| formula | space group | system | functional | result |
|---|---|---|---|---|
| Fm-3m Au(111) on I4/mcm Co2B(211) | - | - | ML-r²SCAN+rVV10 | shortest distance across 2.31 Å |
| V-W-Fe compound VWFe₂ | No. 123 | - | ML-r2SCAN | lowest plasma frequency 4.21 eV |
| zinc molybdenum sulfide (ZnMo₂S₇) | No. 62 | - | ML-r²SCAN+rVV10 | magnetisation 0.002 T |
| ZnPtF6 | Cc | - | ML-r2SCAN | widest phonon gap 131 cm-1 |
| Hf-Rh-Ag compound Hf₈Rh₃Ag | No. 123 | - | ML-r2SCAN | daylight through a 10 nm film 20.0 % |
| niobium aluminum bismuth oxide (Nb₇Al₈BiO₃₁) | No. 111 | at T = 300 K | ML-r2SCAN | median lifetime (heat carriers) 7.3 ps |
| SnGe₄O₉ | No. 5 | - | ML-r2SCAN | total infrared intensity 10703 km/mol |
| strontium niobium platinum fluoride (SrNbPtF₉) | No. 163 | at T = 300 K | ML-r2SCAN | median speed (heat carriers) 1.72 km/s |